1. BaAgP3O9 (space group P212121), hydrogen in an interstitial position, in the growth that favours it most: ML-r2SCAN with HSE06 band edges (remark: further charges may be stable) formation energy with Fermi level in mid gap 1.69 eV
2. Ca2MgO3 (space group P-3m1), vacant calcium site, in the growth that favours it most: ML-r2SCAN with HSE06 band edges (remark: further charges may be stable) formation energy with Fermi level in mid gap -0.17 eV
3. BaAl2TeO6 (space group P4/mcc), vacant aluminum site, in the growth that favours it most: ML-r2SCAN with HSE06 band edges (remark: further charges may be stable) formation energy with Fermi level in mid gap 2.67 eV
4. Cs2K4Cu2O5 (space group C2/c), interstitial Cu, in the growth that favours it most: ML-r2SCAN with HSE06 band edges (remark: further charges may be stable) formation energy with Fermi level in mid gap 1.57 eV
5. ZrTi3S2N4 (space group Pna21), S on N's site, in the growth that favours it most: ML-r2SCAN with HSE06 band edges (remark: further charges may be stable) formation energy with Fermi level in mid gap 1.10 eV
6. caesium tantalate (space group C2/m), cesium self-interstitial, in the growth that favours it most: ML-r2SCAN with HSE06 band edges (remark: further charges may be stable) formation energy with Fermi level in mid gap 0.19 eV
7. Tl2CaSe2 (space group P-3m1), hydrogen in an interstitial position: an ML model of the study of a defect (r2SCAN+rVV10, against HSE06's band edges) (remark: further charges may be stable) defect's formation energy in mid-gap, under the growth that favours it 1.32 eV
8. Na2AgAsS4 (space group I-4), interstitial As, in the growth that favours it most: ML-r2SCAN+rVV10 with HSE06 band edges (remark: further charges may be stable) formation energy with Fermi level in mid gap 2.00 eV
9. GeSbAs (space group Pbam), hydrogen in an interstitial position: an ML model of the study of a defect (r2SCAN+rVV10, against HSE06's band edges) (remark: further charges may be stable) defect's formation energy in mid-gap, under the growth that favours it 1.53 eV
10. bismuth oxytelluride (space group I4/mmm), carbon in an interstitial position: an ML model of the study of a defect (r2SCAN, against HSE06's band edges) (remark: further charges may be stable) defect's formation energy in mid-gap, under the growth that favours it 3.90 eV
11. barium sulphate (space group Pnma), substitutional potassium impurity at the barium site, in the growth that favours it most: ML-r2SCAN with HSE06 band edges (remark: further charges may be stable) formation energy with Fermi level in mid gap -1.53 eV
12. olivine-type Ca2GeS4, substitutional aluminum impurity at the germanium site, in the growth that favours it most: ML-r2SCAN with HSE06 band edges (remark: further charges may be stable) formation energy with Fermi level in mid gap 0.13 eV
13. Sr2Ti3O8 (space group C2/m), substitutional fluorine impurity at the oxygen site, in the growth that favours it most: ML-r2SCAN with HSE06 band edges (remark: further charges may be stable) formation energy with Fermi level in mid gap -1.34 eV
14. C4H4N2O3 (space group P21/c), Tb on N's site, in the growth that favours it most: ML-r2SCAN with HSE06 band edges (remark: further charges may be stable) formation energy with Fermi level in mid gap 4.04 eV
15. lanthanum diselenide (space group P21/c), substitutional chlorine impurity at the selenium site, in the growth that favours it most: ML-r2SCAN+rVV10 with HSE06 band edges (remark: further charges may be stable) formation energy with Fermi level in mid gap 0.65 eV
16. LaGaO3 (space group Pnma), interstitial La, in the growth that favours it most: ML-r2SCAN with HSE06 band edges (remark: further charges may be stable) formation energy with Fermi level in mid gap 7.98 eV
17. CaZrV2O8 (space group I-4m2), Gd on Ca's site, in the growth that favours it most: ML-r2SCAN with HSE06 band edges (remark: further charges may be stable) formation energy with Fermi level in mid gap -1.31 eV
18. Li2Al2Zn7In2P2S11 (space group Pmc21), sulfur-on-aluminum antisite defect, in the growth that favours it most: ML-r2SCAN+rVV10 with HSE06 band edges (remark: further charges may be stable) formation energy with Fermi level in mid gap 3.21 eV
19. BaZnP2Se6 (space group P21), substitutional chromium impurity at the zinc site, in the growth that favours it most: ML-r2SCAN+rVV10 with HSE06 band edges (remark: further charges may be stable) formation energy with Fermi level in mid gap 0.85 eV
20. CaNb2O4 (space group Pbcm), Cl on O's site, in the growth that favours it most: ML-r2SCAN with HSE06 band edges (remark: further charges may be stable) formation energy with Fermi level in mid gap 2.60 eV
21. RuSi (space group P213), As on Si's site, in the growth that favours it most: ML-r2SCAN with HSE06 band edges (remark: further charges may be stable) formation energy with Fermi level in mid gap 0.73 eV
22. Ba3Cd9Se8S4 (space group P3), barium-on-cadmium antisite defect, in the growth that favours it most: ML-r2SCAN+rVV10 with HSE06 band edges (remark: further charges may be stable) formation energy with Fermi level in mid gap 1.19 eV
23. Cd3Ga3B2Sb5Se2S9 (space group R3m), Cd vacancy, in the growth that favours it most: ML-r2SCAN+rVV10 with HSE06 band edges (remark: further charges may be stable) formation energy with Fermi level in mid gap 0.87 eV
24. bismuth triselenide (space group R-3m), substitutional magnesium impurity at the bismuth site, in the growth that favours it most: ML-r2SCAN+rVV10 with HSE06 band edges (remark: further charges may be stable) formation energy with Fermi level in mid gap 0.25 eV
25. RbZn2(HPO4)(PO4) (space group P-1), substitutional lithium impurity at the zinc site, in the growth that favours it most: ML-r2SCAN with HSE06 band edges (remark: further charges may be stable) formation energy with Fermi level in mid gap 0.23 eV
26. ZnAl2GeN4 (space group I-42m), aluminum self-interstitial: an ML model of the study of a defect (r2SCAN, against HSE06's band edges, with one trapped carrier's self-interaction removed) (remark: further charges may be stable) defect's formation energy in mid-gap, under the growth that favours it 6.52 eV
27. zinc metavanadate (space group C2/m), substitutional zirconium impurity at the vanadium site, in the growth that favours it most: ML-r2SCAN with HSE06 band edges (remark: further charges may be stable) formation energy with Fermi level in mid gap 2.33 eV
28. SrCa2P2 (space group P-3m1), substitutional promethium impurity at the calcium site, in the growth that favours it most: ML-r2SCAN+rVV10 with HSE06 band edges (remark: further charges may be stable) formation energy with Fermi level in mid gap 0.09 eV
29. Ca3AlN3 (space group P21/c), substitutional magnesium impurity at the aluminum site, in the growth that favours it most: ML-r2SCAN with HSE06 band edges (remark: further charges may be stable) formation energy with Fermi level in mid gap 0.46 eV
30. FrLi2P (space group Pmmn), substitutional oxygen impurity at the phosphorus site: an ML model of the study of a defect (r2SCAN+rVV10, against HSE06's band edges, with one trapped carrier's self-interaction removed) (remark: further charges may be stable) defect's formation energy in mid-gap, under the growth that favours it 1.41 eV
31. AgMg2AlTe4 (space group I-42m), substitutional vanadium impurity at the magnesium site, in the growth that favours it most: ML-r2SCAN+rVV10 with HSE06 band edges (remark: further charges may be stable) formation energy with Fermi level in mid gap 1.14 eV
32. zinc(II) sulfide (space group F-43m), substitutional arsenic impurity at the sulfur site, in the growth that favours it most: ML-r2SCAN with HSE06 band edges (remark: further charges may be stable) formation energy with Fermi level in mid gap 0.75 eV